Predictions of a model fitted to DFT for real and hypothetical materials (not first-principles results)

When Mn₂PbO₆ [C2/m, No. 12] is calculated with ML-r²SCAN+rVV10, the vibrational Helmholtz free energy at 50 K is 74.0 meV per atom.

We ran ML-r²SCAN on Sc₂YSiC [Cmcm, No. 63] and found that its vibrational Helmholtz free energy at 50 K is 48.3 meV per atom.

We ran ML-r²SCAN on MoHfRb₂O₆ [P1, No. 1] and found that its vibrational Helmholtz free energy at 50 K is 57.2 meV per atom.

We ran ML-r²SCAN+rVV10 on Ge3Te3PdSeO12 [P-1] and found that its vibrational Helmholtz free energy at 50 K is 66.3 meV per atom.